At the ML-r2SCAN+rVV10 level, Cs4U2GaAg4Te9 [C2] shows a hole mass of 2.88 m_e.

At the ML-r2SCAN+rVV10 level, magnesium manganese telluride (Mg4MnTe5) [Cm] shows a hole mass of 1.58 m_e.

At the ML-r2SCAN level, CsPbIO6 [P312] shows a hole mass of 12.0 m_e.

According to ML-r2SCAN, Na3Rh(ClO2)6 [Immm] has a hole mass of 6.9 m_e.

At the ML-r2SCAN level, calcium aluminum hafnium oxide (CaAl2HfO6) [Pmc2_1] shows a hole mass of 3.4 m_e.

At the ML-r2SCAN+rVV10 level, LiGd4H3O8 [R3m] shows a hole mass of 4.1 m_e.

According to ML-r2SCAN+rVV10, GaAl5Te9 [Cm] has a hole mass of 0.86 m_e.

At the ML-r2SCAN level, KBa2IO6 [P2_1/c] shows a hole mass of 8.3 m_e.

According to ML-r2SCAN, RbLiSbF6 [P-31c] has a hole mass of 26.2 m_e.

According to ML-r2SCAN, HfSiP3O3F11 [R-3] has a hole mass of 7.1 m_e.

According to ML-r2SCAN+rVV10, Ca3(LaO3)2 [R-3c] has a hole mass of 1.95 m_e.

At the ML-r2SCAN+rVV10 level, La6MgGe2Te14 [P3] shows a hole mass of 0.70 m_e.

At the ML-r2SCAN+U+rVV10 level, sodium thallium plutonium chloride (NaTlPuCl6) [P-31c] shows a hole mass of 1.98 m_e.

At the ML-r2SCAN+rVV10 level, Na2CaHgSb2 [Pmc21] shows a hole mass of 0.33 m_e.

According to ML-r2SCAN+rVV10, potassium actinium selenide (K3AcSe3) [P2_13] has a hole mass of 3.8 m_e.

According to ML-r2SCAN+U, yttrium chromium titanium oxide (YCrTiO5) [Pbam] has a hole mass of 8.1 m_e.

According to ML-r2SCAN, Mg2ZnBN3 [P6_3/mmc] has a hole mass of 1.49 m_e.

According to ML-r2SCAN, NaSr2ScCoH11 [P2/c] has a hole mass of 18.7 m_e.

According to ML-r2SCAN+rVV10, C18H16CaN14O2 [P-1] has a hole mass of 13.5 m_e.

According to ML-r2SCAN+rVV10, AlSi4As [P3m1] has a hole mass of 0.42 m_e.

According to ML-r2SCAN, magnesium calcium fluoride (MgCa2F6) [P4_2/mnm] has a hole mass of 5.5 m_e.

At the ML-r2SCAN+U+rVV10 level, Ni(AsF6)2 [P-1] shows a hole mass of 25.3 m_e.

According to ML-r2SCAN, Mg2UO2(VO4)2 [C2/m] has a hole mass of 4.9 m_e.

At the ML-r2SCAN level, K4TePd7Se12 [P-1] shows a hole mass of 2.64 m_e.

According to ML-r2SCAN+rVV10, RbLiMnSe2 [I-4m2] has a hole mass of 1.67 m_e.

At the ML-r2SCAN level, actinium gold arsenide (Ac3Au3As4) [I-43d] shows a hole mass of 1.08 m_e.

At the ML-r2SCAN+rVV10 level, cesium zirconium telluride (Cs4ZrTe4) [I-42m] shows a hole mass of 2.87 m_e.

According to ML-r2SCAN+rVV10, C5H6O2N2 [Ibam] has a hole mass of 4.7 m_e.

At the ML-r2SCAN level, calcium titanium tin oxide (Ca4Ti5Sn4O22) [C2/m] shows a hole mass of 5.1 m_e.

At the ML-r2SCAN+rVV10 level, cadmium mercury sulfide (Cd3HgS4) [Pmm2] shows a hole mass of 0.79 m_e.

At the ML-r2SCAN+rVV10 level, PbAl2Ge2O8 [C2/c] shows a hole mass of 8.4 m_e.

At the ML-r2SCAN+rVV10 level, YScSe2Br2 [Pmm2] shows a hole mass of 0.59 m_e.